Learned estimates of DFT results for materials that may not exist:

At the ML-r²SCAN level, the (100) surface of Os5Si7 in P-4n2 shows a γ$_{surf}$ of 2.33 J/m2.

According to ML-r²SCAN+U+rVV10, CsTlUBr$_{6}$ in P-31c has a bulk elastic modulus of 12.8 GPa.

According to ML-r²SCAN+rVV10 with HSE06 band edges, In(101) on MgCO3(10−14) (calcite structure) has an n-type barrier height of 2.35 eV.

According to ML-r²SCAN+rVV10, NpTe$_{2}$Br (2L) (remark: this method failed a lab check) has a W$_{sep}$ of 0.319 J/m2.

At the ML-r²SCAN level, NbB on an In$_{2}$AsP(110) substrate shows a specific interface energy γ$_{i}$ of 1.38 J/m2.

At the ML-r²SCAN level, HfZnAl$_{5}$ in P4/mmm shows a bare plasma frequency ω$_{pl}$ of 6.09 eV.

According to ML-r²SCAN+U+rVV10, NaAgGeWBr$_{10}$ in P-1 has an estimated band gap of 0.61 eV.

At the ML-r²SCAN+rVV10 level, Si$_{10}$H$_{11}$NO$_{3}$Cr in P2$_{1}$/m shows a conduction-band effective mass of 3.5 m_0.

According to ML-r²SCAN+rVV10, Ge$_{5}$Bi$_{4}$S$_{9}$(001) in I4/mmm has a γ$_{surf}$ of 0.22 J/m2.

According to ML-r²SCAN+rVV10, amorphous CaPGeO$_{x}$ (Ca:P:Ge = 65:26:9) (remark: a learned potential made the glass) has an energy of formation of -3.02 eV per atom.

According to ML-HSE06+SOC, In0.125Al0.3125Ga0.5625N/Mg0.375Cd0.125Zn0.5O on AlN(0001) (remark: this method failed a lab check) has a conduction band lineup (Mg$_{0.375}$Cd$_{0.125}$Zn$_{0.5}$O measured from In$_{0.125}$Al$_{0.3125}$Ga$_{0.5625}$N) of -0.20 eV.

According to ML-r²SCAN, TiCoGe in P4/nmm has an estimated band gap of 0.00 eV.

At the ML-r²SCAN level, Nb$_{2}$Fe$_{3}$Ni in P6$_{3}$/mmc shows a bare plasma frequency ω$_{pl}$ of 2.22 eV.

According to ML-r²SCAN+rVV10, amorphous Hf-Bi-Zr-O-N (cation ratio Hf:Bi:Zr = 81:13:6, N/(N+O) = 0.08) (remark: a learned potential made the glass) has a tensile modulus of 136 GPa.

According to ML-r²SCAN, a neutral vacant Ni site in ordered Ba$_{0.5}$Sr$_{1.5}$CuNi$_{2}$ in Cmce (Ni-rich) has a formation energy of 0.35 eV.

At the ML-r²SCAN+rVV10 level, amorphous In–Sn–As–Te (41 at.% In, 24 at.% Sn, 14 at.% As and 21 at.% Te) (remark: a learned potential made the glass) shows an energy of formation of -0.12 eV per atom.

According to an ML model of the study of a defect (r²SCAN, against HSE06's band edges), La on Ca's site in CaTiO3 in Pnma (remark: further charges may be stable) has a defect formation energy at mid-gap under the most favorable growth conditions of -1.93 eV.

According to ML-r²SCAN+rVV10, rhombohedral MgAl$_{2}$Se$_{4}$(0001) with a hexagonal Ru(10-10) overlayer (remark: this method failed a lab check) has an ideal work of separation of 0.98 J/m2.

According to ML-r²SCAN+rVV10, amorphous Si-Ti-B-O-N (cation ratio Si:Ti:B = 75:20:5, N/(N+O) = 0.62) (remark: a learned potential made the glass) has a gravimetric density of 3.02 g/cm^3.

At the ML model of a dielectric-dependent hybrid+SOC level, the β-(Al$_{0.375}$Ga$_{0.625}$)$_{2}$O$_{3}$–β-AlGaO$_{3}$ heterointerface on a (010) β-AlIn$_{0.5}$Ga$_{0.5}$O$_{3}$ substrate (remark: this method failed a lab check) shows a conduction band lineup (β-AlGaO$_{3}$ measured from β-Al$_{0.75}$Ga$_{1.25}$O$_{3}$) of 0.30 eV.

According to ML-r²SCAN, KLi$_{5}$Nb$_{6}$O$_{12}$ in P6$_{3}$/mmc has a shear modulus G of 110 GPa.

According to ML-HSE, In$_{2}$SSe$_{2}$(10-11) in P-6m2 (from the bulk band edges) has an IP of 6.27 eV.

According to ML-r²SCAN, HfIn$_{2}$Sb$_{2}$ in P-3m1 has a formation enthalpy of -0.20 eV per atom.

At the ML-r²SCAN level, Zr$_{6}$Ta$_{4}$Zn$_{8}$Rh in P6$_{3}$/mmc shows a bare plasma frequency ω$_{pl}$ of 2.13 eV.

At the ML-r²SCAN with HSE06 band edges level, a vacant Ca site in Li$_{4}$CaMg$_{9}$P$_{8}$ in Cmmm (in the growth that favours it most) (remark: further charges may be stable) shows a formation energy ΔE$_{f}$ with the Fermi level at the center of the bandgap of 1.65 eV.

According to ML-r²SCAN, Fr$_{2}$GeB$_{4}$O$_{9}$ in Cmc2$_{1}$ (at 300 K) has an isotopically pure lattice thermal conductivity of 1.13 W/m-K.

According to ML-r²SCAN, an isolated Ag solute atom in Ta in Im-3m has a ΔH$_{sol}$ (elemental solute reference) of 1.00 eV.

According to ML-r²SCAN+rVV10 with HSE06 band edges, ε-GaSe(0001)/tetragonal YPO$_{4}$(100) has a valence band lineup (GaSe measured from YPO$_{4}$) of 3.23 eV.

At the ML-r²SCAN+U level, Rb$_{2}$ThCl$_{4}$F$_{2}$ in C2/m shows a hole mass of 3.4 m_0.

According to ML-r²SCAN+rVV10 with HSE06 band edges, Ba vacancy in RbBaAs in Pnma (remark: further charges may be stable) has a (0/-) defect level above the top of the valence band of 0.36 eV.

According to ML-r²SCAN, Ba$_{3}$Mg$_{4}$Si$_{2}$SnRh$_{2}$ in P3m1 has an estimated band gap of 0.00 eV.

At the ML-r²SCAN level, NiGe on a β-Ga$_{2}$O$_{3}$(-201) substrate shows a specific interface energy γ$_{i}$ of 1.50 J/m2.